Estimates, from a fitted model

For each compound: ML-estimated bulk modulus B [GPa]; ML-estimated total thermal conductivity [W/(m K)]; ML-estimated melting point [K]
CaYb2Si2: 61 4.58 1600
TmRu4Bi12: 79 1.61 1000
BaFe1.9Cr0.1As2O7F2: 69 1.67 1300
Al3.65In0.35: 74 120 840
Mn0.92Ga0.08 (No. 194): 120 7.7 1500
manganese(II) phosphide (Mn3P2): 105 5.1 1400
VAs4: 77 4.10 1100
Ag3Te2Pt: 66 0.341 1000
YbEu2Bi2: 37.1 1.53 1600
Dy2Se2O (No. 14): 86 2.02 1900
Ba2As3HO9: 51 1.53 1100
Ge0.95In0.05: 68 9.9 820
Al2.01SiO4.43F1.53H0.47: 152 6.8 1500
Ir0.44Rh0.56: 306 141 2300
LaSb0.6P1.4Ru2 (No. 139): 96 9.7 1900
Ca3Ce3Si2O13: 121 3.60 1900